Neural-network predictions

[ML-HSE06] SrGe₂P₂ (P4₂mc), S_P (remark: further charges may be stable): (+1/0) level relative to the valence band maximum = 1.2 eV
[ML-r2SCAN with HSE06 band edges] orthorhombic lanthanum disulfide, Br_S (remark: further charges may be stable): (+1/0) level relative to the valence band maximum = 1.3 eV